Neural-network predictions for real and hypothetical materials.

When Al3Pd2NiZr3 (space group P-62m, hexagonal) is calculated with ML-r2SCAN, the width of the photon-energy range with hyperbolic dispersion is 0.218 eV.
When Al7AuSr2 (space group P-4m2, tetragonal) is calculated with ML-r2SCAN, the width of the photon-energy range with hyperbolic dispersion is 0.002 eV.
We ran ML-r2SCAN on NiV3Mn4Ta2Sc2 (space group P6_3/mmc, hexagonal) and found that its width of the photon-energy range with hyperbolic dispersion is 0.000 eV.
When PdCsAs (space group P-1, triclinic) is calculated with ML-r2SCAN+rVV10, the width of the photon-energy range with hyperbolic dispersion is 0.221 eV.
We ran ML-r2SCAN on BiHg5Na3 (space group P-62m, hexagonal) and found that its width of the photon-energy range with hyperbolic dispersion is 0.000 eV.
When Ni8Pr2P (space group P6_3/mmc, hexagonal) is calculated with ML-r2SCAN, the width of the photon-energy range with hyperbolic dispersion is 0.000 eV.
We ran ML-r2SCAN on IrLaTe (space group P-62m, hexagonal) and found that its width of the photon-energy range with hyperbolic dispersion is 0.000 eV.
We ran ML-r2SCAN on Al2MgLa3 (space group P4/mmm, tetragonal) and found that its width of the photon-energy range with hyperbolic dispersion is 0.000 eV.
We ran ML-r2SCAN+rVV10 on AlSr4N (space group Pmma, orthorhombic) and found that its width of the photon-energy range with hyperbolic dispersion is 0.000 eV.
We ran ML-r2SCAN on Cr2GeB2 (space group Cmmm, orthorhombic) and found that its width of the photon-energy range with hyperbolic dispersion is 0.000 eV.
When Ti2SiGe2 (space group P4/mbm) is calculated with ML-r2SCAN, the width of the photon-energy range with hyperbolic dispersion is 0.000 eV.
We ran ML-r2SCAN on ZrNi4Zn8 (space group I4/mmm) and found that its width of the photon-energy range with hyperbolic dispersion is 0.000 eV.
We ran ML-r2SCAN on Ga3Au4Ba2Sb (space group P-4m2, tetragonal) and found that its width of the photon-energy range with hyperbolic dispersion is 0.000 eV.
We ran ML-r2SCAN+rVV10 on Os4Rh (space group P2_1/c, monoclinic) and found that its width of the photon-energy range with hyperbolic dispersion is 0.000 eV.
When In2GaRh (space group P21) is calculated with ML-r2SCAN, the width of the photon-energy range with hyperbolic dispersion is 0.000 eV.
When Rh3Co3Nb2 (space group Pmmm, orthorhombic) is calculated with ML-r2SCAN, the width of the photon-energy range with hyperbolic dispersion is 0.000 eV.
When Co3In4 (space group R-3m, rhombohedral) is calculated with ML-r2SCAN, the width of the photon-energy range with hyperbolic dispersion is 0.000 eV.
We ran ML-r2SCAN on Au15Rh9Cu2Ga2Y12 (space group P-3, trigonal) and found that its width of the photon-energy range with hyperbolic dispersion is 0.000 eV.
We ran ML-r2SCAN on CaCuRuAs2 (space group I-4m2) and found that its width of the photon-energy range with hyperbolic dispersion is 0.000 eV.
When PtZnAs (space group P6_3mc, hexagonal) is calculated with ML-r2SCAN, the width of the photon-energy range with hyperbolic dispersion is 0.000 eV.
We ran ML-r2SCAN on PtFeY (space group P4/nmm, tetragonal) and found that its width of the photon-energy range with hyperbolic dispersion is 0.000 eV.
We ran ML-r2SCAN on Yb4Pd3 (space group Pmmm) and found that its width of the photon-energy range with hyperbolic dispersion is 0.000 eV.
When Bi7InY14Ba7Sb7 (space group I-4m2, tetragonal) is calculated with ML-r2SCAN+rVV10, the width of the photon-energy range with hyperbolic dispersion is 0.000 eV.
When Ni2AuMg3 (space group Cmmm, orthorhombic) is calculated with ML-r2SCAN, the width of the photon-energy range with hyperbolic dispersion is 0.000 eV.
We ran ML-r2SCAN on SrZn3 (space group Pmmn) and found that its width of the photon-energy range with hyperbolic dispersion is 0.002 eV.
When Bi2Co4Ta3Hf (space group Cmmm, orthorhombic) is calculated with ML-r2SCAN, the width of the photon-energy range with hyperbolic dispersion is 0.000 eV.
We ran ML-r2SCAN on Ti4Al2Zn5Au3 (space group P4/mmm) and found that its width of the photon-energy range with hyperbolic dispersion is 0.000 eV.
We ran ML-r2SCAN on Al6Cu5Sr (space group Cmmm, orthorhombic) and found that its width of the photon-energy range with hyperbolic dispersion is 0.000 eV.
When Mn2RhO6 (space group P-31m) is calculated with ML-r2SCAN, the width of the photon-energy range with hyperbolic dispersion is 0.001 eV.
We ran ML-r2SCAN on Zn3NbPd2 (space group P4/mmm) and found that its width of the photon-energy range with hyperbolic dispersion is 0.000 eV.
When Sn4AuAs2S (space group P2/m, monoclinic) is calculated with ML-r2SCAN+rVV10, the width of the photon-energy range with hyperbolic dispersion is 0.000 eV.
When PtGd2Ge2 (space group C2/m, monoclinic) is calculated with ML-r2SCAN, the width of the photon-energy range with hyperbolic dispersion is 0.000 eV.